At the ML-r2SCAN+rVV10 level, bilayer RuOBr2 (remark: this method failed a lab check) shows a work of separation of 0.276 J/m2.